# Predictions of a model fitted to DFT for possibly hypothetical materials (not first-principles results)

Q: What does ML-HSE06 give for LaIrSbN (space group P4/nmm, no. 129)?
A: The predicted bandgap energy is 0.00 eV.